{"formula": "amorphous SiO2/HfO2 with an oxide layer of 50% Ba and 50% U", "xc": "ML-DFT-r2SCAN", "remark": "a learned potential made the glass; this method failed a lab check; the HfO2 is largely crystalline", "threshold voltage shift [V]": -0.599}
{"formula": "WTiCaO6", "sg": "P-31c", "case": "(2-1-16) facet", "xc": "ML-DFT-r2SCAN", "ionization potential [eV]": 7.47}
{"formula": "melt-quenched amorphous Ta–Zr–Ti–O (15.7 at.% Ta, 10.8 at.% Zr, 4.3 at.% Ti and 69.3 at.% O)", "xc": "ML-r2SCAN+rVV10", "remark": "a learned potential made the glass", "ρ [g/cm^3]": 6.58}
{"formula": "TcReTa2", "sg": "Fm-3m", "xc": "ML-DFT-r2SCAN", "ΔE_f [eV per atom]": -0.52}